Estimates, from a fitted model

Columns: ML-estimated electron effective mass [m₀]; ML-estimated volume per atom [Å^3]
Ga<sub>3</sub>Cd<sub>2</sub>AlSi<sub>2</sub>As<sub>8</sub> | 0.076, 23.1
Mg<sub>2</sub>GaAlO<sub>5</sub> | 0.369, 10.15
cubic SnCu<sub>8</sub>O<sub>6</sub> (F-43m, #216) | 0.53, 12.83
Y<sub>2</sub>Se<sub>3</sub> | 0.56, 27.8
Ag<sub>14</sub>ZnAl<sub>2</sub>Nb<sub>2</sub>S<sub>16</sub> | 0.54, 21.1
Cd<sub>1.15</sub>In<sub>1.7</sub>Sn<sub>0.135</sub>Pb<sub>0.015</sub>O<sub>4</sub> | 0.217, 13.25
SiRu7S16 | 0.64, 15.93
NdTl<sub>9</sub>Te<sub>6</sub> | 0.149, 32.4
AlCsH<sub>4</sub> | 0.97, 19.84
B6Bi0.25N0.75 (R-3m) | 0.349, 8.07
Pt<sub>9</sub>CuCs<sub>6</sub>Se<sub>13</sub> | 1.20, 28.1
Cd<sub>0.9</sub>Hg<sub>0.1</sub>Ga<sub>2</sub>S<sub>4</sub> | 0.221, 22.4
Ge4P3 | 0.287, 20.0
CdAgAs | 0.068, 20.9
RuEu<sub>3</sub>K<sub>6</sub>S<sub>8</sub> | 2.97, 27.8
AuGaZn<sub>3</sub>O<sub>6</sub> | 0.66, 11.73
Al<sub>2</sub>Fe<sub>2.8</sub>Co<sub>0.2</sub>Si<sub>3</sub> | 2.07, 12.45
As<sub>0.17</sub>P<sub>0.83</sub> | 0.289, 19.95
erbium(III) hydride (ErH3) (Cmcm) | 0.482, 9.26
SmRbTe<sub>2</sub> | 0.491, 38.0
Hg<sub>3</sub>N<sub>2</sub> | 0.181, 18.41
Sb<sub>2</sub>S<sub>0.5</sub>Se<sub>2.5</sub> | 0.299, 26.6
BiTeF | 0.227, 25.6
Si<sub>0.94</sub>Sn<sub>0.06</sub> | 0.321, 20.9
BeGa<sub>2</sub>O<sub>4</sub> | 0.391, 9.24
Cd<sub>1.15</sub>In<sub>1.564</sub>Yb<sub>0.136</sub>Sn<sub>0.15</sub>O<sub>4</sub> | 0.244, 13.28
Sr<sub>0.93</sub>La<sub>0.07</sub>ZrO<sub>3</sub> | 0.86, 13.94
Ba5S4Te | 0.465, 34.3
AgGa5S8 | 0.262, 21.5
Cd1.15In1.445Sc0.255Sn0.15O4 (Fd-3m) | 0.243, 13.27
HfI<sub>2</sub> | 0.83, 31.4
Zn<sub>2</sub>AuAlO<sub>5</sub> | 1.39, 11.10